Machine-learned estimates follow: all values approximate what the named method would give, and none is a calculation or measurement. Some random noise has been added.

In the estimated r²SCAN+rVV10 description of B-ended Mo2B(001) covered first with 0.27 ML of Al and then with Cd(0001) (remark: this method has passed no lab check, and failed one on pairs that react), the separation energy per unit area (after relaxation, impurity kept on the side that minimizes the energy) is 1.91 J m⁻².
Estimated r2SCAN predicts the segregation energy (energy change on moving the dopant from inside the semiconductor to its most stable interface site) for substitutional Be on the Si site at the junction of NiSi2 and Si(110) (remark: an idealized interface) to be about -3.2 eV.
This section concerns the S interstitial added to the vacancy-dopant cluster Sb2V in diamond-cubic Ge (Fd-3m), whose interstitial binding energy (relative to the existing neutral cluster and a distant neutral interstitial, positive if bound) in estimated HSE06 is 2.22 eV.
Estimated HSE06 puts the pair binding energy for neutral pair from neutral constituents (isolated defects minus complex) for a defect pair of vanadium at an interstitial site and substitutional rhenium in diamond cubic silicon at 2.1 eV.
